Output of a DFT surrogate

Mg2BeZnS4 (I-42m)
functional: ML-DFT (r2SCAN)
cohesive energy: 3.88 eV/atom